Estimates for ideal, clean interfaces

| crystal | functional | remark | work of separation [J/m²] |
|---|---|---|---|
| hexagonal NbN (10-10)/orthorhombic Rh<sub>2</sub>S<sub>3</sub> (001) | ML-predicted r²SCAN+rVV10 | this method failed a lab check: work of separation | 0.77 |
| hexagonal Zn (0001)/L12 VRh<sub>3</sub> (100) | ML-predicted r²SCAN+rVV10 | - | 3.7 |
| L12 NbRh<sub>3</sub> (111)/trigonal Ac<sub>2</sub>O<sub>3</sub> (0001) | ML-predicted r²SCAN+rVV10 | this method failed a lab check: work of separation | 2.02 |
| β-FeSi<sub>2</sub> (010)/λ-NdBO<sub>3</sub> (101) | ML-predicted r²SCAN+rVV10 | - | 0.88 |
| interface between Al<sub>3</sub>Sc (111) and ζ-Fe2N-structured Mo<sub>2</sub>C (101) | ML-predicted r²SCAN+rVV10 | this method has passed no lab check, and failed one on pairs that react | 3.45 |
| fcc Co (110)/cubic Mo<sub>3</sub>Ga (111) | ML-predicted r²SCAN+rVV10 | - | 5 |
| antifluorite Rh<sub>2</sub>P (100)/orthorhombic BaZnF<sub>4</sub> (110) | ML-predicted r²SCAN+rVV10 | this method failed a lab check: work of separation | 0.93 |
| orthorhombic Pd<sub>7</sub>Se<sub>4</sub> (010)/β-PbF<sub>2</sub> (110) | ML-predicted r²SCAN+rVV10 | this method failed a lab check: work of separation | 0.61 |
| cubic GaSb (110)/cubic ScPdSb (110) | ML-predicted r²SCAN+rVV10 | - | 1.88 |
| half-Heusler LiAlGe (110)/vacancy-ordered double perovskite Cs<sub>2</sub>ZrCl<sub>6</sub> (110) | ML-predicted r²SCAN+rVV10 | - | 0.27 |
| interface between Pb (111) and FeSi-structured CoSi (001) | ML-predicted r²SCAN+rVV10 | this method has passed no lab check, and failed one on pairs that react | 1.62 |
| Pm-3n Mo3Ga(111) on P63/mmc Sm(0001) | ML-predicted r²SCAN+rVV10 | - | 3.63 |
| Fd-3m LuRh2(100) on Fm-3m YP(100) | ML-predicted r²SCAN+rVV10 | - | 2.27 |
| L12 VIr<sub>3</sub> (100)/tetragonal TiAl (110) | ML-predicted r²SCAN+rVV10 | - | 5.27 |
| R-3m GeSb2Te4(0001) on I4/mcm KInTe2(100) | ML-predicted r²SCAN+rVV10 | - | 0.24 |
| hexagonal Hf (10-10)/rhombohedral Al<sub>2</sub>O<sub>3</sub> (01-12) | ML-predicted r²SCAN+rVV10 | this method failed a lab check: work of separation | 2.12 |
| P-43m Cu3VS4(100) on I4/mmm Ca4Bi2O(001) | ML-predicted r²SCAN+rVV10 | - | 1 |
| cubic GaAs (110)/α-GaGeTe (0001) | ML-predicted r²SCAN+rVV10 | - | 0.22 |
| B2 YAg (110)/tetragonal WSi<sub>2</sub> (101) | ML-predicted r²SCAN+rVV10 | - | 2.96 |
| rhombohedral B<sub>13</sub>C<sub>2</sub> (01-12)/chalcopyrite MgGeP<sub>2</sub> (100) | ML-predicted r²SCAN+rVV10 | this method failed a lab check: work of separation | 2.51 |
| cubic ZnSe (110)/PbFCl-type LaSF (001) | ML-predicted r²SCAN+rVV10 | - | 0.28 |
| P6322 Ni3N(0001) on I41md NbAs(103) | ML-predicted r²SCAN+rVV10 | - | 3.26 |
| orthorhombic Y<sub>3</sub>Ge<sub>5</sub> (010)/cubic BAs (111)A | ML-predicted r²SCAN+rVV10 | this method failed a lab check: work of separation | 1.67 |
| interface between Rh (001) and N-terminated δ-MoN-structured MoN (11−20) | ML-predicted r²SCAN+rVV10 | this method has passed no lab check, and failed one on pairs that react | 2.82 |